According to ML-r2SCAN+rVV10 with HSE06 band edges, the ML PbI<sub>2</sub>/Ni(100) interface (remark: this method failed a lab check) has a Schottky barrier height for electrons of 1.00 eV.

At the ML-r2SCAN+rVV10 level, Tm<sub>9</sub>InGaSb<sub>7</sub> (Pmmm, orthorhombic) shows a bulk modulus K of 70 GPa.

According to ML-r2SCAN+rVV10, a-Hf-Al-Si-O (cation ratio Hf:Al:Si = 68:23:9) (remark: a learned potential made the glass) has a Young's modulus of elasticity of 144 GPa.

At the ML-HSE06 with spin–orbit coupling level, the ZnS<sub>1−x</sub>Te<sub>x</sub> (x = 0.375)/Zn<sub>0.8125</sub>Cd<sub>0.1875</sub>S<sub>0.0625</sub>Se<sub>0.9375</sub> heterojunction, (001) orientation, at the in-plane lattice constant of GaAs (remark: this method failed a lab check) shows a conduction band discontinuity ΔE<sub>c</sub> (positive if higher in Zn<sub>0.8125</sub>Cd<sub>0.1875</sub>S<sub>0.0625</sub>Se<sub>0.9375</sub>) of -0.37 eV.

According to ML-r2SCAN+rVV10, a (0001) slab of Rb<sub>3</sub>Nb<sub>2</sub>Cl<sub>9</sub> (P6<sub>3</sub>/mmc, hexagonal) (from the bulk band edges) has an E<sub>vac</sub> − E<sub>VBM</sub> of 4.40 eV.

At the ML-r2SCAN+rVV10 level, La<sub>16</sub>As<sub>2</sub>S<sub>16</sub>Te<sub>3</sub>Se<sub>2</sub> (P6<sub>3</sub>mc, hexagonal) shows an estimated E<sub>g</sub> of 1.45 eV.

At the ML-HSE06 with spin–orbit coupling level, Al0.625Ga0.375As0.8125Sb0.1875/Cd0.25Mg0.75S on GaAs(001) (remark: this method failed a lab check) shows a conduction band discontinuity ΔE<sub>c</sub> (positive if higher in Cd<sub>0.25</sub>Mg<sub>0.75</sub>S) of -0.25 eV.

According to ML-HSEsol, In<sub>4</sub>GaSb<sub>5</sub> (I-4, tetragonal) has an estimated E<sub>g</sub> of 0.42 eV.

According to ML-r2SCAN+rVV10 with HSE06 band edges, Mg(0001) on Si-ended La2SiO5(010) (X1 oxyorthosilicate structure) has a Schottky barrier height for electrons of 1.34 eV.

According to ML-DFT (LDA), a (100) slab of Mg<sub>3</sub>Cd<sub>5</sub>SbN (P4mm, tetragonal) has a surface energy γ of 0.72 J/m^2.

According to ML-DFT-r2SCAN, paired Al-on-Ge and Ge-on-Al antisites in YAlGe (P-6m2, hexagonal) (charge: 0) has a ΔE for site exchange of a nearby atom pair of 0.97 eV.

According to an ML model of a dielectric-dependent hybrid with spin–orbit coupling, the Sr<sub>x</sub>Pb<sub>1−x</sub>TiO<sub>3</sub> (x = 0.5)/KNbO<sub>3</sub> heterojunction, (001) orientation, at the in-plane lattice constant of NaNbO<sub>3</sub> (remark: this method failed a lab check) has a conduction band discontinuity ΔE<sub>c</sub> (positive if higher in KNbO<sub>3</sub>) of -0.72 eV.

According to an ML model of a learned potential, amorphous aluminum-antimony-tellurium (15 at.% Al, 5 at.% Sb and 80 at.% Te) has a density (d) of 5.42 g/cm^3.

At the ML-r2SCAN with HSE06 band edges level, As incorporated on the N sublattice in GaAlN<sub>2</sub> (P3m1, trigonal) (remark: further charges may be stable) shows a transition level ε(0/-) measured from the VBM of 4.50 eV.

At the ML-DFT-r2SCAN level, the (410) surface of RaZnSi (P213) shows a surface energy γ of 0.68 J/m^2.

At the ML-r2SCAN+rVV10 level, a (01-18) slab of ScPbO<sub>2</sub> (R-3m, rhombohedral) shows an electron work function of 3.57 eV.

According to ML-DFT-r2SCAN, Sr<sub>3</sub>Ti<sub>11</sub>Al<sub>2</sub>Ga<sub>15</sub>Au<sub>12</sub> (Pm, monoclinic) has an estimated E<sub>g</sub> of 0.00 eV.

According to ML-DFT-r2SCAN, a-Si<sub>24.4</sub>La<sub>10.7</sub>Ta<sub>3</sub>O<sub>40.8</sub>N<sub>21</sub> (remark: a learned potential made the glass) has an energy of formation of -2.47 eV atom⁻¹.

According to ML-r2SCAN+rVV10, amorphous titanium-silicon-tellurium-selenium (28 at.% Ti, 17 at.% Si, 17 at.% Te and 38 at.% Se) (remark: a learned potential made the glass) has a formation energy E<sub>f</sub> of -0.62 eV atom⁻¹.

According to ML-r2SCAN with HSE06 band edges, Li on the Ac site in Li<sub>2</sub>AcAlS<sub>4</sub> (P3<sub>1</sub>21, trigonal) (under the most favorable growth conditions for the defect) (remark: further charges may be stable) has an energy of defect formation with the Fermi level at the gap centre of 1.19 eV.

According to ML-r2SCAN+rVV10, CaY<sub>2</sub>Te<sub>3</sub> (P-3m1, trigonal) has a bulk modulus K of 56 GPa.

According to ML-DD-r2SCANH with spin-orbit coupling, BaSrIn<sub>2</sub>F<sub>10</sub> (P2<sub>1</sub>, monoclinic) has an estimated E<sub>g</sub> of 10.12 eV.

At the ML-r2SCAN+rVV10 level, amorphous Ca-doped Al<sub>2</sub>O<sub>3</sub> (17 cation % Ca) (remark: a learned potential made the glass) shows a formation energy E<sub>f</sub> of -3.26 eV atom⁻¹.

According to ML-r2SCAN+rVV10, amorphous Ba52Al44Ti4 oxide (remark: a learned potential made the glass) has a mass per unit volume of 4.53 g/cm^3.

At the ML-DFT-r2SCAN level, a-Sn-Mg-W-O (cation ratio Sn:Mg:W = 75:15:10) (remark: a learned potential made the glass) shows a static k value of 14.3.

At the ML-r2SCAN with HSE06's shift level, a-Si-Ge-B-O (cation ratio Si:Ge:B = 61:28:11) (remark: a learned potential made the glass; this method failed a lab check) shows an estimated Tauc optical gap of 6.07 eV.

At the ML model of the study of adsorption in HSE06+D4 (starting from r2SCAN's structures) level, the (110) surface of K2Ni2O3 (I213) shows an adsorption energy E<sub>ads</sub> of NH<sub>3</sub> calculated using HSE06 with the D4 dispersion correction of -1.10 eV.

At the ML-DFT-r2SCAN level, La<sub>2</sub>NbMo<sub>2</sub> (C2/m, monoclinic) shows a modulus of elasticity in shear of 23.1 GPa.

At the ML-RPBE level, a (10-14) slab of CaNbH<sub>2</sub> (R-3m, rhombohedral) shows a DFT-RPBE OH adsorption energy of -1.63 eV.

According to ML-r2SCAN+rVV10, KHg<sub>5</sub>PBr<sub>5</sub> (Pm-3m, cubic) has a bulk modulus K of 33.7 GPa.

According to ML-HSE06 with spin–orbit coupling, NaSr<sub>8</sub>Si<sub>2</sub>Se<sub>2</sub>S<sub>4</sub> (P-3, trigonal) has a CBM effective mass of 0.72 mₑ.

At the ML-DFT-r2SCAN level, the amorphous HfSiO<sub>4</sub>/crystalline Hf<sub>3</sub>Mo interface (remark: a learned potential made the glass) shows an unrelaxed work of separation of 3.09 J/m^2.